Estimated by a model fitted to DFT

{"formula": "ZnGaInO₄", "sg": "P2/m, no. 10", "case": "antimony-iron pair (Sb_In–Fe_In), ordered alloy phase", "xc": "ML-estimated HSE06", "E_b (neutral pair from neutral constituents, positive = bound) [eV]": 1.15}
{"formula": "zinc-blende SiGe", "sg": "F-43m", "case": "C on Si's site next to interstitial Ni, an ordered alloy", "xc": "ML-predicted HSE06", "E_b (neutral pair from neutral constituents, positive = bound) [eV]": 0.2}
{"formula": "beta-Si₃N₄", "sg": "P6₃/m, no. 176", "case": "iron-yttrium pair (Feᵢ–Y_Si)", "xc": "ML-estimated HSE06", "E_b ((Y_Si–Feᵢ)³⁻ from Y_Si⁻ + Feᵢ²⁻, positive = bound) [eV]": -0.36}
{"formula": "ZnO", "case": "manganese-iron pair (Mnᵢ–Fe_Zn)", "xc": "surrogate HSE06", "E_b (neutral pair from neutral constituents, positive = bound) [eV]": 0.61}